Rough figures, taken from calculations and perturbed at random

| Compound | Space group | System | Functional | Remark | Result |
|---|---|---|---|---|---|
| rutile O2Ti | P4_2/mnm | hydrogen–aluminum complex (H_{i}–Al_{Ti}) | approximate HSE06 | sensitive to the host's soft mode | pair binding energy (Al_{Ti} (q = 0) + H_{i} (q = +1) -> (Al_{Ti}–H_{i}) (q = +1), positive if bound) 0.47 eV |
| alpha-Al2O3 | - | zirconium–germanium complex (Zr_{Al}–Ge_{Al}) | approximate HSE06 | - | pair binding energy (Ge_{Al} (q = -1) + Zr_{Al} (q = -1) -> (Ge_{Al}–Zr_{Al}) (q = -2), positive if bound) 1.55 eV |
| alpha-quartz O2Si | P3_221 | vacancy–vacancy complex (V_{O}–V_{O}) | approximate HSE06 | - | trap level E_t − E_v (0/1-) 7.1 eV |
| ZB AsGa | - | zinc–gallium complex (Zn_{Ga}–Ga_{As}) | approximate HSE06 | - | trap level E_t − E_v (1-/2-) 0.97 eV |
| ordered Hf0.5Zr0.5O2 | Pc | vacancy–tungsten complex (V_{Hf}–W_{Hf}), ordered alloy | approximate HSE06 | W_Hf–v_Hf(-5) may not be converged; W_Hf–v_Hf can rearrange into a lower defect; v_Hf can rearrange into a lower defect; a level of W_Hf–v_Hf may be missing | pair binding energy (W_{Hf} (q = -1) + V_{Hf} (q = -4) -> (W_{Hf}–V_{Hf}) (q = -5), positive if bound) -0.23 eV |
| wurtzite BeO | - | copper interstitial migration, q=+1 | approximate r2SCAN | - | (0 0 1) in-plane migration barrier 0.62 eV |
| HfO4Si | I4_1/amd | silicon–silicon complex (Si_{Hf}–Si_{Hf}) | approximate HSE06 | some electrons of Si_Hf–Si_Hf(-4) may be the host's own; Si_Hf–Si_Hf(-4) may not be converged | pair binding energy (Si_{Hf} (q = -2) + Si_{Hf} (q = -2) -> (Si_{Hf}–Si_{Hf}) (q = -4), positive if bound) 0.71 eV |
| zinc-blende TeZn | - | hydrogen–phosphorus complex (H_{i}–P_{Te}) | approximate HSE06 | - | pair binding energy (P_{Te} (q = -1) + H_{i} (q = -1) -> (P_{Te}–H_{i}) (q = -2), positive if bound) -0.68 eV |